Neural-network predictions for known or invented materials

SiTeSe in C2, temperature: 300; ML-r2SCAN+rVV10; mean lattice thermal conductivity with one isotope of each element at 300 K by the Boltzmann equation in r2SCAN: 2.73 W/(m K)
tetragonal CaMgO2 in I41/amd, absolute temperature 300 K; ML-r2SCAN; isotopically pure lattice thermal conductivity: 9.3 W/(m K)
ScSbS3 in P21/m, at 300 K; ML-r2SCAN; isotopically pure lattice thermal conductivity: 4.8 W/(m K)
triclinic C7H19CoN12 in P-1, absolute temperature 300 K; ML-r2SCAN; isotopically pure lattice thermal conductivity: 1.68 W/(m K)